compound; space group; system; theory; remark; result
La2NbO4; P4/n; V(Nb) defect, at the defect's most favorable μ limit; ML-r2SCAN with HSE06 band edges; further charges may be stable; formation energy for EF in the middle of the band gap 1.37 eV
YNaW2O8; C2/c; -; ML-r²SCAN; -; static dielectric constant κ 12.6
CaZn3Sn4Bi8O24; P21/c; single O ↔ Bi site swap, charge: 0; ML-r²SCAN; -; antisite pair formation energy (nearby sites) 5.33 eV
SrGa2Se4; Cccm; At(Se) defect, at the defect's most favorable μ limit; ML-r2SCAN with HSE06 band edges; further charges may be stable; formation energy for EF in the middle of the band gap 1.09 eV
monolayer HfS2 on AuIn2(111); -; -; ML-r2SCAN+rVV10; -; unrelaxed interfacial cleavage energy 0.50 J m⁻²
junction between AlSb0.875As0.125 and In0.6875Ga0.3125As0.4375Sb0.5625 (substrate: In0.375Al0.625As(001)); -; -; ML-HSE06 + SOC; this method failed a lab check; ΔEv (AlAs0.125Sb0.875 relative to In0.6875Ga0.3125As0.4375Sb0.5625) -0.37 eV
KInTe; Pnma; -; ML-rev-vdW-DF2; -; predicted E_gap 0.38 eV
Ti2YIrAl2; P-6m2; -; ML-r²SCAN; -; K0 115 GPa
amorphous Ti86Bi14 oxide; -; -; ML-r²SCAN; a learned potential made the glass; ε(0) 33.2
Mg5In2Ga; I4/mmm; -; ML-GGA-PBEsol; -; predicted E_gap 0.00 eV
CsNaAl2As2O7; P-1; V(O)^{×} defect, O-rich chemical potentials; ML-r2SCAN+rVV10; -; E_f 4.34 eV
palmierite-type strontium orthovanadate (0001)/orthorhombic lanthanum yttrium oxide (110) heterojunction; -; -; ML-r2SCAN+rVV10 with HSE06 band edges; -; ΔEv (Sr3V2O8 relative to LaYO3) -1.29 eV